Q: What does ML-r²SCAN+rVV10 give for the Nd<sub>2</sub>BaTe<sub>4</sub> (1 0 -1) surface (No. 10)?
A: The E<sub>surf</sub> is 0.5 J/m^2.

Task: estimate the ML-r²SCAN+rVV10 with HSE06 band edges result for a cubic FeCo(110)/X<sub>1</sub>-La<sub>2</sub>SiO<sub>5</sub>(010) stack (remark: this method failed a lab check).
Answer: n-type Schottky barrier height 2.5 eV

Q: What does ML-r²SCAN+U+rVV10 give for Zr<sub>3</sub>La<sub>2</sub>K<sub>2</sub>O<sub>10</sub> (No. 14)?
A: The predicted electronic band gap is 4.0 eV.

Task: estimate the ML-r²SCAN result for a neutral Ir vacancy in Ir<sub>5</sub>CrV<sub>2</sub> (No. 55) (Ir-rich).
Answer: ΔE<sub>f</sub> 2.6 eV

Task: estimate the ML-r²SCAN+rVV10 result for MoNa<sub>4</sub>Se<sub>5</sub> (No. 123).
Answer: predicted electronic band gap 0.0 eV

Q: What does ML-r²SCAN with HSE06's shift give for a-Te–S (67 at.% Te and 33 at.% S) (remark: a learned potential made the glass; this method failed a lab check)?
A: The predicted optical band gap (Tauc) is 0.6 eV.

Task: estimate the ML-r²SCAN result for a Sc<sub>2</sub>Sb/O-terminated diamond(110) stack.
Answer: interfacial energy per unit area (γ<sub>int</sub>) -4.8 J/m^2

Q: What does ML-r²SCAN give for Ga<sub>2</sub>PtCoO<sub>6</sub> (No. 60)?
A: The r2SCAN electronic dielectric constant is 5.9.

Q: What does ML-HSE give for a-Ge–Si–Te–S (19 at.% Ge, 28 at.% Si, 21 at.% Te and 32 at.% S) (remark: a learned potential made the glass)?
A: The predicted band gap excluding tail states is 2.1 eV.

Q: What does ML-r²SCAN+rVV10 give for IrAg<sub>16</sub>Hg<sub>7</sub>Se<sub>16</sub>S<sub>8</sub> (No. 1)?
A: The predicted electronic band gap is 0.0 eV.

Q: What does ML-r²SCAN with HSE06's shift give for a-Sn–As–Sb–Se (7 at.% Sn, 35 at.% As, 16 at.% Sb and 42 at.% Se) (remark: a learned potential made the glass; this method failed a lab check)?
A: The predicted optical band gap (Tauc) is 1.0 eV.

Q: What does ML-r²SCAN with HSE06 band edges give for a lanthanum monotelluride/beryllium telluride (110) stack (remark: this method failed a lab check)?
A: The n-type Schottky barrier height is 1.5 eV.

Task: estimate the ML-HSE06+SOC result for Si0.1875Ge0.78125Sn0.03125/Hg0.0625Zn0.75Cd0.1875S0.25Se0.75 on Si0.5625Ge0.4375(001) (remark: this method failed a lab check).
Answer: ΔE<sub>c</sub> (Hg<sub>0.0625</sub>Zn<sub>0.75</sub>Cd<sub>0.1875</sub>S<sub>0.25</sub>Se<sub>0.75</sub> relative to Si<sub>0.1875</sub>Ge<sub>0.78125</sub>Sn<sub>0.03125</sub>) -0.3 eV

Task: estimate the ML-r²SCAN with HSE06's shift result for a-As–Sb–Se–S (64 at.% As, 14 at.% Sb, 12 at.% Se and 10 at.% S) (remark: a learned potential made the glass; this method failed a lab check).
Answer: predicted optical band gap (Tauc) 0.8 eV

Task: estimate the ML-r²SCAN+U result for VTi<sub>3</sub>Sr<sub>4</sub>O<sub>12</sub> (No. 139).
Answer: hole effective mass m<sub>h</sub>* 4 m₀

Task: estimate the ML-r²SCAN result for SrMg9Cd2Te4S8 (P41).
Answer: hole effective mass m<sub>h</sub>* 1.2 m₀

Task: estimate the ML-r²SCAN+rVV10 with HSE06 band edges result for cubic iridium triphosphide (100) deposited on δ-UO<sub>3</sub>(100).
Answer: ΔE<sub>v</sub> (IrP<sub>3</sub> relative to UO<sub>3</sub>) 2.4 eV

Task: estimate the ML-r²SCAN with HSE06 band edges result for Sn at the Ge position in CdGeP<sub>2</sub> (No. 122) (in the growth that favours it most) (remark: further charges may be stable).
Answer: formation energy for E<sub>F</sub> in the middle of the band gap 0.2 eV

Task: estimate the ML-r²SCAN result for Ge at infinite dilution in Zr (No. 194).
Answer: enthalpy of solution from the pure element -1.1 eV

Q: What does ML-HSE06+SOC give for the In<sub>x</sub>Al<sub>1−x</sub>P (x = 0.3125)/In<sub>x</sub>Al<sub>1−x</sub>As (x = 0.375) interface, coherently strained to (001)-oriented InAs<sub>0.375</sub>P<sub>0.625</sub> (remark: this method failed a lab check)?
A: The ΔE<sub>c</sub> (In<sub>0.375</sub>Al<sub>0.625</sub>As relative to In<sub>0.3125</sub>Al<sub>0.6875</sub>P) is 0.2 eV.

Task: estimate the ML-r²SCAN+rVV10 result for bilayer VBr3 (remark: this method failed a lab check).
Answer: reversible work of separation per unit interface area 0.20 J/m^2

Task: estimate the ML-r²SCAN+rVV10 result for a-Ge-La-O-N (cation ratio Ge:La = 79:21, N/(N+O) = 0.31) (remark: a learned potential made the glass).
Answer: ΔE<sub>form</sub> -1.7 eV per atom

Q: What does ML-r²SCAN, from the Fermi surface give for TaY<sub>3</sub>N<sub>4</sub> (No. 65)?
A: The mean plasma frequency is 5.2 eV.

Task: estimate the ML-r²SCAN+rVV10 result for the gallium(010)–1L tin selenide interface.
Answer: unrelaxed work of adhesion 1.0 J/m^2